| Formula | Symmetry | Method | Estimated electronic band gap [eV] |
|---|---|---|---|
| C10H20Br3NbO2 | #2 | ML-HSE06 hybrid DFT | 2.8 |